Surrogate-model predictions (not first-principles results)

[ML-r2SCAN] BaPtH₆ (P2₁, monoclinic) (remark: without LO-TO splitting): highest-frequency Γ mode without LO–TO splitting = 2551 cm-1
[ML-r2SCAN+U] Ca₃Sc₂Si₃O₁₂ (Ia3̄d, cubic) (remark: without LO-TO splitting): highest-frequency Γ mode without LO–TO splitting = 981 cm-1